Approximate values: calculated results with some random noise added.

Method: approximate r²SCAN; property: energy of segregation per defect; structure: a (10-12) grain boundary in ruthenium doped substitutionally with sulfur at the site of small local atomic volume; value: -1.5 eV.
Within the approximate HSE06 approximation, the metastable (+2/+1) defect level below the bottom of the conduction band for a C(O)-Zr(Ga) pair in beta-Ga2O3 takes the value about 2.18 eV.
For the selenium dopant replacing silicon at film site 6, next to 5 Ti and 1 Si atoms, in sample 10 of an amorphous Ti0.50Si0.50 contact to silicon, we find the approximate r2SCAN (VASP, relaxed) energy of segregation from the bulk to be -1.7 eV.
Density functional theory with approximate r2SCAN (Ansatz, on VASP's structure, k points: 4) puts the energy of segregation from the bulk for P in a void on the film side of the a-Zr0.50Si0.50/Si interface (sample 2, site 2, coordinated by 3 Zr and 3 Si) at about -1.32 eV.
For F on O's site next to interstitial H in monoclinic HfO2 (P21/c), the E_bind (F(O) (q = +1) + H(i) (q = -1) ⇌ (F(O)-H(i)) (q = 0), positive if bound) at the approximate r²SCAN level of theory is about 0.59 eV.
The short answer is that the approximate r²SCAN upper bound on the 3D migration barrier for Sb(i) migration in rhombohedral LiTaO3 (R3c, +5 charge state) is about 4.35 eV.
The approximate r²SCAN E_seg (relative to bulk Si0.75Ge0.25) for Mg in place of Ge or Si at the interface of Si0.75Ge0.25 on Si(001) (0.84×10¹⁴ per cm²) (remark: the alloy is an ordered stand-in) is about 0.06 eV.
Going by approximate r²SCAN, the upper bound on the 3D migration barrier for Al migration by the vacancy mechanism in SiC (P63mc, 4H, on Si's site, paired with a vacancy of Si, charge -1, unpaired electrons: 2) should be about 5.1 eV.
System: the O-for-As or O-for-P substitution at the heterointerface of In0.5Al0.5As on (001)-oriented InP (1.43·10¹⁴ at./cm²); functional: approximate HSE06; energy on the As site in the first atomic layer of In0.5Al0.5As relative to the main interface site: 0.02 eV.
The entry for the Si0.5Ge0.5/Si(110) heterojunction with Se on an interfacial Ge or Si site (0.6·10¹⁴ at./cm²) (remark: the alloy is an ordered stand-in) records the approximate r²SCAN E_seg (relative to bulk Si0.5Ge0.5) as about -0.07 eV.
Approximate r²SCAN predicts the E(d = 3.85 Å) − E(nearest pair) for q = +1 (lowest found) for Hf on Al's site next to Y on Al's site in alpha-Al2O3 (R-3c) to be about 0.56 eV.
Modelling the Be-for-Al or Be-for-Ga substitution at the heterointerface of Al0.5Ga0.5As on (001)-oriented GaAs (1.56·10¹⁴ at./cm²) with approximate HSE06, one finds that the E_seg (relative to bulk Al0.5Ga0.5As) is about -0.17 eV.
Note on the B-on-Si defect in atomic layer 3 (site 1, next to 4 Si atoms) of the Si/amorphous Ti0.50Si0.50 junction, wide sample 1: Φ_Bn shift with approximate r2SCAN (Ansatz, on VASP's structure) is 0.19 eV.
For Va(Ni)-mediated Si(Ni) diffusion in fcc Ni (Fm-3m), we find the approximate r²SCAN 3D migration barrier to be 0.83 eV.
For a Mg(Ti)-Nb(Ti) pair in anatase TiO2 (remark: the host may rearrange around Mg_Ti–Nb_Ti(+2); the host may rearrange around Mg_Ti(+1)), the E_bind (Mg(Ti) (q = +1) + Nb(Ti) (q = +1) ⇌ (Mg(Ti)-Nb(Ti)) (q = +2), positive if bound) at the approximate HSE06 level of theory is about 0.0 eV.
Note that the approximate PBE0 (+2/+1) defect level above the top of the valence band for Ca on Y's site next to Ge on Y's site in cubic Y2O3 (Ia-3) is 0.98 eV.
Approximate HSE06 + SOC conduction band step from the first layer to the second layer for the Al0.375Ga0.625As0.25Sb0.75/In0.25Al0.75As0.25Sb0.75 heterojunction on a (001) InAs substrate: about 0.55 eV.
Within the approximate dielectric-dependent hybrid + SOC approximation, the conduction band step from the first layer to the second layer for K0.5Na0.5Ta0.5Nb0.5O3/AgTa0.5Nb0.5O3 on K0.5Na0.5Ta0.5Nb0.5O3(001) (remark: this method failed a lab check: barrier for electrons) takes the value about 0.08 eV.
